Calculated results with some random noise added

According to approximate HSE06, a boron substitutional on carbon paired with a carbon monovacancy in 4H-silicon carbide in P63mc has a transition level above valence band (+1/0) of 2.06 eV.

According to approximate HSE06, a carbon substitutional on oxygen paired with a nitrogen substitutional on oxygen in baddeleyite (zirconia) (remark: the host may rearrange around C_O(+4); a level of C_O–N_O may be missing) has a binding energy (positive if they attract) (C_O(+4) + N_O(-1) → C_O–N_O(+3)) of 2.6 eV.

At the approximate HSE06 level, Si migration by the interstitial mechanism in Al2O3 in R-3c (corundum, charge +4) (remark: r2SCAN's barrier changed by +0.51 eV from the smaller supercell to the larger, so it may not be converged in the cell's size) shows a migration barrier (in all three dimensions) of 3.46 eV.

At the approximate HSE06 level, a carbon substitutional on oxygen paired with an indium substitutional on hafnium in monoclinic hafnium oxide in P21/c (remark: the host may rearrange around C_O–In_Hf(+5); the host may rearrange around C_O(+6); C_O(+6) may not be converged) shows a binding energy (positive if they attract) (C_O(+6) + In_Hf(-1) → C_O–In_Hf(+5)) of 2.02 eV.